Estimates, from a fitted model

# ML-estimated Debye temperature [kelvins]; ML-estimated atomic volume [Å³]
Sc<sub>0.7</sub>Cu<sub>0.3</sub> | 330 20
CuNdGe<sub>3</sub> | 298 19.0
Ag<sub>2</sub>C<sub>7</sub>S<sub>2</sub>F<sub>5</sub> | 186 14.5
Rh<sub>3</sub>Ge<sub>6.6</sub>Si<sub>0.4</sub> | 368 16.1
Pr(Si3Ru)4 | 543 14.9
BaRu2Se2 | 233 22
cubic V<sub>0.95</sub>Ti<sub>0.05</sub> [Im-3m] | 387 14.0
CuEu<sub>2</sub>Ge<sub>2</sub>S<sub>6</sub>O | 262 22
PrSb3Ru | 238 24
Ba<sub>0.85</sub>Ir<sub>4</sub>As<sub>9.6</sub>Se<sub>2.4</sub> | 285 19.7
V<sub>0.35</sub>Nb<sub>0.65</sub> | 290 16.7
Sr2Li5B4 | 382 19.0
Ca<sub>2</sub>Ba<sub>3</sub>Ge<sub>2</sub>N<sub>6</sub> | 321 17.7
Zr0.9Mo0.1Re2 | 274 17.0
hexagonal Mn<sub>2.33</sub>Nb<sub>0.67</sub> [P6<sub>3</sub>/mmc] | 415 13.4
Ba<sub>2</sub>Ta | 108 41
NiV<sub>2</sub>Ca<sub>2</sub>O<sub>8</sub> | 473 12.6
Nb<sub>0.13</sub>Mo<sub>0.87</sub> | 441 15.8
Os<sub>0.98</sub>Ni<sub>0.02</sub> | 473 14.0
CeCu2Sn2 | 248 21
MnSe<sub>4</sub> | 205 24
BaSn4 | 179 30
CoEuSi<sub>2</sub> | 329 17.4
Ti<sub>2</sub>InS<sub>4</sub> | 293 20
HfAgCsTe<sub>3</sub> | 135 33
La<sub>2</sub>SiPd<sub>2</sub> | 209 23
Be<sub>8</sub>Mn<sub>6</sub>Se<sub>15</sub> | 284 20
Al8Eu17Ga17Cd17Ag8S33 | 231 23
GeBiIr | 231 20
H6PdTl4O4 [P21/m] | 152 14.9
Ag<sub>8</sub>Rh<sub>3</sub>V<sub>7</sub> | 309 15.3
Na0.768K0.032FeAs | 271 18.3